A fitted model's guesses for known or invented materials (not simulated directly):

With an ML model of a learned potential, we obtain for amorphous silicon aluminum oxynitride (Si$_{0.97}$Al$_{0.03}$O$_{1.3}$N$_{0.457}$) a density of 2.49 g/cm³. With ML-r²SCAN, we obtain for RbSb2F7 (space group Cmmm) a hole mass of 2.32 m_e. Calculations on the Ga$_{0.375}$Al$_{0.625}$Sb/In$_{0.25}$Al$_{0.125}$Ga$_{0.625}$As$_{0.125}$Sb$_{0.875}$ interface on InAs(001) with ML-HSE06+SOC (remark: this method failed a lab check) yield a hole barrier from the first layer into the second of -0.21 eV. With ML-DD-r2SCANH with spin-orbit coupling, we obtain for GeBeAuO$_{4}$ (space group Cmme) an estimated band gap of 2.52 eV. Calculations on amorphous Si78Sr22 oxide with ML-HSE06 (remark: a learned potential made the glass) yield an estimated gap with tail states of 5.42 eV. With ML-r²SCAN, we obtain for the barium erbium copper sulfide BaErCuS$_{3}$ (space group Aea2) a hole mass of 1.10 m_e. Calculations on the V-W-Cr compound VW$_{4}$Cr$_{5}$ (space group P4/mmm) with ML-r²SCAN yield a plasma frequency of 5.03 eV. Calculations on a (211)-oriented V$_{2}$SiMo surface (space group F-43m) with ML-r²SCAN yield a surface energy of 2.48 J/m2. With ML-r²SCAN, we obtain for a dilute Mn solute in Al (space group I41/amd) a heat of solution from its element of -0.54 eV. With ML-r²SCAN, we obtain for a neutral Bi vacancy defect (VBi) in palladium bismuth antimonide Pd$_{3}$Bi$_{2}$Sb (space group Cmc2$_{1}$) (under bismuth-rich conditions) a formation energy of 1.18 eV. With ML-DD-RSH-CAM, we obtain for H at an interstitial site (H$_{i}$) in magnesium chromate (space group Cmcm) (remark: further charges may be stable) a transition level above valence band (+1/0) of 2.19 eV. With ML-r²SCAN, we obtain for CaGe2 on diamond(001) an interface energy of 3.82 J/m². Calculations on H in Al at 900 K with ML-r²SCAN yield a free energy of segregation to grain boundaries of -0.18 eV. Calculations on a neutral Cs vacancy defect (VCs) in CsIF$_{2}$ (space group P6$_{3}$/mmc) (under cesium-rich conditions) with ML-r²SCAN yield a formation energy of 5.51 eV. With ML-r²SCAN, we obtain for the (010) surface of KCuSe2 (space group Pnnm) an ionization energy of 3.80 eV. With ML-r²SCAN, we obtain for Li2ZnBe2O4 (space group I-4m2) a hole mass of 1.69 m_e.